Machine-learning estimates for real and hypothetical materials.

Calculations on amorphous Te84Bi16 oxide with ML-r2SCAN+rVV10 (remark: a learned potential made the glass) yield a mass density ρm of 6.08 g/cm³.